# A fitted model's guesses for materials that may not exist

According to ML-DFT-r2SCAN, Ho6Sn2Hg3Te12S2 [No. 227] has a bulk modulus B of 46.1 GPa.
At the ML-DFT-r2SCAN level, the 4H-SiC (0001)/VPt2 interface shows an interfacial energy of 1.09 J/m2.
At the ML-r²SCAN with HSE06 band edges level, a Ga_Ru center in Ru3Al2Si3 [No. 2] (at the chemical potential limit most favorable to the defect) (remark: further charges may be stable) shows a formation energy (E_F = E_g/2) of 1.77 eV.
According to ML-DFT-r2SCAN, CaAcAlSiO6 [No. 5] has an elastic shear modulus of 99 GPa.
At the ML-HSE06+SOC level, the GaSb–In0.375Al0.625As0.5625Sb0.4375 heterointerface, coherently strained to (001)-oriented InAs (remark: this method failed a lab check) shows a CBO (In0.375Al0.625As0.5625Sb0.4375 relative to GaSb) of 0.03 eV.
According to ML-DFT-r2SCAN, the (11-1) surface of LiZnBS3 [Cc] has an ionization potential of 6.13 eV.
According to ML-r²SCAN+rVV10 with HSE06 band edges, the CuAu (101)–SrO (110) interface has an n-type barrier height of 2.11 eV.
According to ML-r²SCAN+rVV10 with HSE06 band edges, the Ni (001)–SrF2 (110) interface has an n-type barrier height of 3.69 eV.
At the ML-r²SCAN+rVV10 with HSE06 band edges level, cubic Cu3NbSe4 (110) deposited on tetragonal CuGaSe2 (110) shows a VBO (Cu3NbSe4 relative to CuGaSe2) of 0.03 eV.
According to an ML model of a dielectric-dependent hybrid+SOC, the La0.5Bi0.5Ga0.25Sc0.75O3–Sr0.5Pb0.5HfO3 heterointerface, coherently strained to (001)-oriented KNbO3 (remark: this method failed a lab check) has a CBO (Sr0.5Pb0.5HfO3 relative to La0.5Bi0.5Ga0.25Sc0.75O3) of -0.07 eV.
At the ML-r²SCAN, quasi-harmonic to first order level, TiNbPt14 [P4/mmm] shows a r²SCAN orientation-averaged coefficient of linear thermal expansion at 300 K of 8.9 ×10⁻⁶ K⁻¹.
At the ML-DFT-r2SCAN level, Tl2Cu2SnTe4 [No. 42] shows an elastic shear modulus of 13.7 GPa.
At the ML-DFT-r2SCAN level, CaPb2BiAuS5 [No. 8] shows a m_h* of 0.55 m0.
According to ML-DFT-r2SCAN, MnNi4Sb2 [No. 140] has a bulk modulus B of 125 GPa.
At the ML-r²SCAN with HSE06 band edges level, a Si_Cd center in Mg2CdSb6 [No. 98] (remark: further charges may be stable) shows a charge-state transition level (0/1+) referenced to the VBM of 0.68 eV.
According to ML-DFT-r2SCAN, Ba2CaSi2O6 [R-3m] has a static k value of 13.5.
At the ML-r²SCAN with HSE06 band edges level, N on S's site in Cu2CdGeSe2S2 [Fmm2] (remark: further charges may be stable) shows a charge-state transition level (1-/0) referenced to the VBM of 0.20 eV.
At the ML-r²SCAN with HSE06 band edges level, a Gd_Cd center in CdGeAsP [No. 9] (remark: further charges may be stable; 4f levels left out) shows a charge-state transition level (0/1+) referenced to the VBM of 1.03 eV.
According to ML-DFT-r2SCAN, Y4Pt2In5 [No. 10] has an unscreened plasma frequency of 4.06 eV.
At the ML-r²SCAN+rVV10 level, a dilute Si solute in Sb [R-3m] shows a ΔH_sol (elemental solute reference) of 0.69 eV.
According to ML-r²SCAN+rVV10, amorphous Ge-S-Te (30 at.% S and 9 at.% Te, balance Ge) (remark: a learned potential made the glass) has a Young's modulus of 46.0 GPa.
According to ML-HSE06+SOC, In0.75Ga0.25As0.4375P0.5625/In0.0625Al0.9375As on InP(001) (remark: this method failed a lab check) has a CBO (In0.0625Al0.9375As relative to In0.75Ga0.25As0.4375P0.5625) of 0.53 eV.
At the ML-DFT-r2SCAN level, a neutral N vacancy in Be2Al2ZnSi3N8 [Cmmm] (N-rich) shows a defect formation energy of 5.05 eV.
At the ML-r²SCAN, quasi-harmonic to first order level, CaCo2O4 [No. 227] shows a r²SCAN orientation-averaged coefficient of linear thermal expansion at 300 K of 5.4 ×10⁻⁶ K⁻¹.
According to ML-r²SCAN+rVV10, the Be (0001)–TiN (001) interface (remark: this method failed a lab check) has a work of separation (WoS) of 1.77 J/m2.
At the ML-r²SCAN with HSE06 band edges level, the SiGe (001)/TiAl3 interface (remark: this method failed a lab check) shows an n-type barrier height of 0.49 eV.
According to ML-r²SCAN+rVV10, the Rh (111)–CaTiO3 (001) interface (remark: this method failed a lab check) has a work of separation (WoS) of 1.27 J/m2.
According to ML-r²SCAN+rVV10, the (010) facet of Np3Sc4Po9Au2S2 [No. 43] has an E_surf of 0.58 J/m2.
According to ML-r²SCAN with HSE06 band edges, the c-BN (001)/TaCo3 interface (remark: this method failed a lab check) has an n-type barrier height of 3.39 eV.
According to ML-DFT-r2SCAN, Rb2Ni3S4 [No. 69] has a static k value of 8.5.
At the ML-r²SCAN and HSE06 level, Bi2NiO4 [No. 147] shows a static k value of 18.6.
At the ML-r²SCAN+rVV10 with HSE06 band edges level, a tetragonal In (101) contact on orthorhombic YCuS2 (001) (remark: this method failed a lab check) shows an n-type barrier height of 0.69 eV.